None of the values below was calculated or measured; each is a machine-learned estimate of what the named method would yield. Some random noise has been added.

Property: neutral-state binding energy; system: a single Mn interstitial with the Ni_i defect as its nearest neighbour in Si; estimated HSE06 value: 1.37 eV.
Going by estimated r2SCAN+rVV10, the work of separation (relaxed, with the impurity staying on whichever surface gives the lower energy) for the Cu(001)/rock salt-type TaN(001) stack with C at a coverage of 0.62 ML between the layers (remark: this method has passed no lab check, and failed one on pairs that react) should be 2.97 J/m².
The work of adhesion (energy per area to part the interface into relaxed surfaces, leaving the impurity where the energy is lower) for an overlayer of CuPd(110) on X1 oxyorthosilicate-type La2SiO5(-101) with 13.8 atoms/nm² of O at the buried interface (remark: this method failed a lab check: a work of adhesion's change between two substrates), according to estimated r2SCAN+rVV10, is 1.4 J/m².
In the estimated HSE06 description of one S atom in an interstitial position adjacent to W on the Si sublattice in SiGe, ordered as zinc blende (the real alloy is random), the neutral-state binding energy is 1.5 eV.
Note on the Li_i defect at the plane of contact between Pt2Ge and Ge(001) (remark: an idealized interface): dopant segregation energy (positive if the dopant prefers the semiconductor interior to every interface site) with estimated r2SCAN is -1.0 eV.
According to estimated r2SCAN, the work of adhesion (energy per area to part the interface into relaxed surfaces, leaving the impurity where the energy is lower) for B-ended ZrB2(0001) (aluminium diboride structure) coated with Na(110), with 7.7 S atoms per square nanometre at the boundary (remark: not checked against measurements) equals 0.5 J/m2.
The estimated HSE06 result for the pair stabilization energy (energy saved by combining two neutral defects into a neutral complex) of an interstitial Hf atom in the first coordination shell of the C_i defect in Al2O3 (C2/m) is 5.1 eV.
Our estimated HSE06 estimate of the neutral-pair binding energy for a pair of adjacent defects in SiGe, ordered as zinc blende (the real alloy is random) comprising one P atom in place of a host Si atom and the Nb_i defect is about 0.9 eV.
The table lists the estimated HSE06 defect-pair binding energy (all species neutral, positive for attraction) for an extra C atom between lattice sites immediately neighbouring interstitial Li in germanium as 1.03 eV.
